Estimates for ideal, clean interfaces

bcc chromium(100) on top of α-GaGeTe(0001)
functional: ML-estimated r²SCAN+rVV10
remark: this method failed a lab check: work of separation
W_sep: 0.8 J/m2